These calculated values have been blurred a little, so none is exact.

For the InGaAs (In fraction 0.8125)/AlAsSb (Sb fraction 0.5625) interface grown on InP(110), the electron barrier from the first layer into the second at the approximate HSE06 + SOC level of theory is 0.77 eV.
This section concerns Ga_Ge on the film side of the a-Ti₀.₆₂(Si,Ge)0.38/Si₀.₅Ge₀.₅ interface (site 6, coordinated by 7 Ti and 2 Si, sample 4), whose shift of the electron barrier in approximate HSE06 + SOC is about -0.01 eV.
Note on a fluorine–calcium defect pair (F_{O}–Ca_{La}) in rhombohedral LAO (R-3c, No. 167): transition level below conduction band (+1/0) with approximate DFT-HSE06 is 5.2 eV.
Here the segregation energy at the deepest site for Sb in Au at 600 K is given by approximate DFT-r2SCAN as about -0.8 eV.
With exchange and correlation described by approximate HSE06 + SOC, the hole barrier from the first layer into the second for the CdMgSe (Cd fraction 0.4375)/CdSTe (Te fraction 0.0625) interface grown on InP(001) is -0.14 eV.
For hexagonal Ta₅N₆ (0001)/hcp Tl (0001), the approximate r2SCAN+rVV10 work of separation is 1.4 J/m².
Within approximate PBE0, the binding energy (positive if they attract) (N_O(+4) + H_i(+1) → N_O–H_i(+5)) for N on O's site next to interstitial H in β-Ga2O3 (C2/m) (remark: N_O–H_i(+5) may not be converged) comes to -1.06 eV.
In the approximate r2SCAN (Ansatz, unrelaxed, spin orbit: False) description of In for Ge in plane 2 (site 3, with 2 Ge and 2 Si as neighbours) at a contact of amorphous Ti0.50(Si,Ge)0.50 on Si0.5Ge0.5, sample 5, the segregation energy from the bulk is about -0.66 eV.
Density functional theory with approximate DFT-HSE06 puts the binding energy (positive if they attract) (F_O(+1) + v_O(0) → F_O–v_O(+1)) for a vacancy–fluorine defect pair (V_{O}–F_{O}) in wurtzite beryllia (P6₃mc, No. 186) at about 0.1 eV.
For a titanium–carbon defect pair (Ti_{Al}–C_{O}) in α-aluminum oxide (remark: C_O–Ti_Al(-3) has rearranged away from the named sites), the approximate DFT-HSE06 transition level below conduction band (-2/-3) is 0.4 eV.
